Calculated results with some random noise added

## monoclinic hafnium oxide (space group P2₁/c), (C_O + Lu_Hf) complex
approximate HSE06 results
complex binding energy for (C_O-Lu_Hf)′′′ from C_O′′ + Lu_Hf′ (positive = bound): -1.3 eV